Crystal  Functional  Remark  Electron barrier [eV]
HfSe2 monolayer supported on VTe2  ML-r2SCAN+rVV10 with HSE06 band edges  this method failed a lab check  0.27
monolayer HfS2 on Au(111)  ML-r2SCAN+rVV10 with HSE06 band edges  this method failed a lab check  0.31
BiOCl monolayer supported on ZrSiSe  ML-r2SCAN+rVV10 with HSE06 band edges  this method failed a lab check  0.22
h-BN monolayer supported on NbC(100)  ML-r2SCAN+rVV10 with HSE06 band edges  this method failed a lab check  2.13
MoSSe monolayer (S side down) supported on Cd(0001)  ML-r2SCAN+rVV10 with HSE06 band edges  this method failed a lab check  0.17
monolayer MoSSe (S side down) on Ti3C2Cl2  ML-r2SCAN+rVV10 with HSE06 band edges  this method failed a lab check  0.31
PtSe2 monolayer supported on Ni(100)  ML-r2SCAN+rVV10 with HSE06 band edges  this method failed a lab check  1.11
GaSe monolayer supported on Pd(111)  ML-r2SCAN+rVV10 with HSE06 band edges  this method failed a lab check  1.23
ZrS2 monolayer supported on Pd(111)  ML-r2SCAN+rVV10 with HSE06 band edges  this method failed a lab check  0.62
GeS monolayer supported on In(001)  ML-r2SCAN+rVV10 with HSE06 band edges  this method failed a lab check  0.85
monolayer GaSe on Sb(0001)  ML-r2SCAN+rVV10 with HSE06 band edges  this method failed a lab check  0.80
monolayer Bi2Te3 on Td-WTe2  ML-r2SCAN+rVV10 with HSE06 band edges  this method failed a lab check  -0.25
MoSSe monolayer (S side down) supported on TiN(110)  ML-r2SCAN+rVV10 with HSE06 band edges  this method failed a lab check  0.31
PtSe2 monolayer supported on PtTe  ML-r2SCAN+rVV10 with HSE06 band edges  this method failed a lab check  0.84
InSe monolayer supported on Cu(110)  ML-r2SCAN+rVV10 with HSE06 band edges  this method failed a lab check  0.18
GeS monolayer supported on PdTe2  ML-r2SCAN+rVV10 with HSE06 band edges  this method failed a lab check  1.44
MoSe2 monolayer supported on Ir(100)  ML-r2SCAN+rVV10 with HSE06 band edges  this method failed a lab check  0.93
ZrNCl monolayer supported on TaSe2  ML-r2SCAN+rVV10 with HSE06 band edges  this method failed a lab check  0.99
monolayer GaTe on Bi(0001)  ML-r2SCAN+rVV10 with HSE06 band edges  this method failed a lab check  0.44
monolayer WS2 on Bi(01-12)  ML-r2SCAN+rVV10 with HSE06 band edges  this method failed a lab check  0.52
monolayer ZrSe3 on Zn(10-10)  ML-r2SCAN+rVV10 with HSE06 band edges  this method failed a lab check  0.38
HfSe2 monolayer supported on Au(100)  ML-r2SCAN+rVV10 with HSE06 band edges  this method failed a lab check  0.27
ZrNCl monolayer supported on W(110)  ML-r2SCAN+rVV10 with HSE06 band edges  this method failed a lab check  0.08
BiOI monolayer supported on Pt(100)  ML-r2SCAN+rVV10 with HSE06 band edges  this method failed a lab check  -0.25